# Approximate values from a learned model for real and hypothetical materials

Calculations on a neutral selenium-site vacancy in Sc<sub>5</sub>GeSe<sub>5</sub> [C2/m, no. 12] (Se-rich conditions) with ML-r2SCAN yield a formation enthalpy of 4.32 eV. Calculations on a neutral selenium-site vacancy in SrSe<sub>3</sub> [P-42<sub>1</sub>m, no. 113] (Se-rich conditions) with ML-r2SCAN yield a formation enthalpy of 0.83 eV. Calculations on a neutral H vacancy in C7H14O6 [Immm] (H-rich) with ML-r2SCAN yield a formation enthalpy of 1.83 eV. Calculations on a neutral C vacancy in ZrBe4C3 [R-3m] (C-rich) with ML-r2SCAN yield a formation enthalpy of 1.63 eV. Calculations on a neutral sulfur-site vacancy in SrHfS<sub>3</sub> [Pnma, no. 62] (S-rich conditions) with ML-r2SCAN yield a formation enthalpy of 4.07 eV. With ML-r2SCAN+rVV10, we obtain for a neutral tin-site vacancy in Sn<sub>3</sub>S<sub>4</sub> [R-3m, no. 166] (Sn-rich conditions) a formation enthalpy of 0.88 eV. Calculations on a neutral nickel-site vacancy in NiGa<sub>2</sub> [Pmm2, no. 25] (Ni-rich conditions) with ML-r2SCAN yield a formation enthalpy of 1.09 eV. With ML-r2SCAN, we obtain for a neutral tellurium-site vacancy in ordered Mg<sub>0.75</sub>Zn<sub>0.25</sub>Te [I-42m, no. 121] (Te-rich conditions) a formation enthalpy of 3.76 eV. Calculations on a neutral sulfur-site vacancy in KCuS [Pnma, no. 62] (S-rich conditions) with ML-r2SCAN yield a formation enthalpy of 3.78 eV. Calculations on a neutral nitrogen-site vacancy in Ra<sub>4</sub>Ta<sub>2</sub>Zn<sub>3</sub>N<sub>8</sub> [P-1, no. 2] (N-rich conditions) with ML-r2SCAN yield a formation enthalpy of 2.79 eV. Calculations on a neutral O vacancy in Sr3LaSc3TaO12 [Amm2] (O-rich) with ML-r2SCAN yield a formation enthalpy of -0.01 eV. With ML-r2SCAN, we obtain for a neutral strontium-site vacancy in SrCu<sub>2</sub>ZnGa [Imm2, no. 44] (Sr-rich conditions) a formation enthalpy of 3.05 eV. Calculations on a neutral oxygen-site vacancy in BaCu<sub>3</sub>Ru<sub>4</sub>O<sub>12</sub> [Im-3, no. 204] (O-rich conditions) with ML-r2SCAN yield a formation enthalpy of 3.66 eV. Calculations on a neutral Fe vacancy in LiFeO2 [P41212] (Fe-rich) with ML-r2SCAN+U yield a formation enthalpy of 7.77 eV. Calculations on a neutral calcium-site vacancy in Ca<sub>4</sub>TeO<sub>3</sub> [R3m, no. 160] (Ca-rich conditions) with ML-r2SCAN+rVV10 yield a formation enthalpy of 4.57 eV. With ML-r2SCAN, we obtain for a neutral cobalt-site vacancy in Co<sub>5</sub>Ni<sub>3</sub>Sc<sub>8</sub> [Pm-3m, no. 221] (Co-rich conditions) a formation enthalpy of 0.87 eV.